Estimated by a model fitted to DFT

Within surrogate HSE, a Cr interstitial defect next to a substitutional Mg impurity at the Si site ($\mathrm{Cr_{i}}$–$\mathrm{Mg_{Si}}$) in α-quartz SiO$_{2}$ (P3$_{2}$21) is found to have a binding energy of the complex (energy cost of separating the pair) for $\mathrm{Mg_{Si}}^{-1}$ + $\mathrm{Cr_{i}}^{+1}$ -> ($\mathrm{Mg_{Si}}$-$\mathrm{Cr_{i}}$)$^{0}$ of 3.79 eV.
A H interstitial defect next to a Ga self-interstitial ($\mathrm{H_{i}}$–$\mathrm{Ga_{i}}$) in gallium nitride (GaN) was studied in surrogate HSE, where its binding energy of the complex (energy cost of separating the pair) for Fermi level in the middle of the gap equals 0.41 eV.
Within ML-predicted HSE, a Ni interstitial defect next to a missing Si atom ($\mathrm{Ni_{i}}$–$\mathrm{V_{Si}}$) in 4H-SiC (P6$_{3}$mc) is found to have a binding energy of the complex (energy cost of separating the pair) for $\mathrm{V_{Si}}^{-2}$ + $\mathrm{Ni_{i}}^{0}$ -> ($\mathrm{V_{Si}}$-$\mathrm{Ni_{i}}$)$^{-2}$ of 3.18 eV.
A Cu interstitial defect next to a missing O atom ($\mathrm{Cu_{i}}$–$\mathrm{V_{O}}$) in α-Al$_{2}$O$_{3}$ was studied in ML-HSE, where its binding energy of the complex (energy cost of separating the pair) for $\mathrm{V_{O}}^{+2}$ + $\mathrm{Cu_{i}}^{+1}$ -> ($\mathrm{V_{O}}$-$\mathrm{Cu_{i}}$)$^{+3}$ equals 0.21 eV.